compound & space group & system & functional & tunnelling percent of conductivity \\
\hline
SnGa2O4F2 & Pnma, No. 62 & evaluated at temperature T = 300 K & ML-r2SCAN & 8.0 \\
CsSmGeSe4 & P212121 & at 300 K & ML-r²SCAN+rVV10 & 13.5 \\
MoTaRbO6 & Imma, No. 74 & evaluated at temperature T = 300 K & ML-r²SCAN+U & 35.1 \\
Ho(SiO3)Cl & Pnma & at 300 K & ML-r2SCAN & 7.0 \\